These calculated values have been blurred a little, so none is exact

Within approximate HSE06, the Sb_Si-Cl_i complex in silicon is found to have a binding energy for all-neutral constituents of 0.55 eV.